| compound | space group | method | predicted bandgap energy [eV] |
|---|---|---|---|
| ordered MgTe0.75Se0.25 | I-42m | ML-DFT (r2SCAN) | 2.95 |